ML-r²SCAN gives amorphous Hf39Ta33La28 oxide (remark: a learned potential made the glass) an ε<sub>s</sub> of 20.5.
ML-r²SCAN predicts that amorphous Ta82Ge18 oxide (remark: a learned potential made the glass) has an ε<sub>s</sub> of 16.1.
ML-r²SCAN gives Ta<sub>0.79</sub>W<sub>0.1</sub>Ba<sub>0.11</sub>O<sub>2.385</sub> glass (remark: a learned potential made the glass) an ε<sub>s</sub> of 17.7.
ML-r²SCAN gives In<sub>0.66</sub>Sn<sub>0.18</sub>Si<sub>0.16</sub>O<sub>1.67</sub> glass (remark: a learned potential made the glass) an ε<sub>s</sub> of 13.9.
ML-r²SCAN predicts that amorphous La68Ti25Te4Nb3 oxide (remark: a learned potential made the glass) has an ε<sub>s</sub> of 24.3.
ML-r²SCAN predicts that Ga<sub>0.57</sub>Nb<sub>0.43</sub>O<sub>1.93</sub> glass (remark: a learned potential made the glass) has an ε<sub>s</sub> of 14.4.
ML-r²SCAN gives Nb<sub>0.65</sub>Ca<sub>0.14</sub>Y<sub>0.11</sub>Si<sub>0.1</sub>O<sub>2.13</sub> glass (remark: a learned potential made the glass) an ε<sub>s</sub> of 18.6.
ML-r²SCAN predicts that Sn<sub>0.57</sub>Ga<sub>0.25</sub>Zn<sub>0.18</sub>O<sub>1.695</sub> glass (remark: a learned potential made the glass) has an ε<sub>s</sub> of 14.0.
ML-r²SCAN gives Al<sub>0.62</sub>Nb<sub>0.21</sub>P<sub>0.17</sub>O<sub>1.88</sub> glass (remark: a learned potential made the glass) an ε<sub>s</sub> of 9.2.
ML-r²SCAN gives amorphous Zr84Al16 oxynitride with 81% N (remark: a learned potential made the glass) an ε<sub>s</sub> of 27.8.
ML-r²SCAN predicts that Zr<sub>0.61</sub>Sr<sub>0.33</sub>Si<sub>0.06</sub>O<sub>x</sub>N<sub>y</sub> glass (N/(N+O) = 0.42) (remark: a learned potential made the glass) has an ε<sub>s</sub> of 19.9.
ML-r²SCAN predicts that Hf<sub>0.62</sub>Zr<sub>0.38</sub>O<sub>x</sub>N<sub>y</sub> glass (N/(N+O) = 0.44) (remark: a learned potential made the glass) has an ε<sub>s</sub> of 26.4.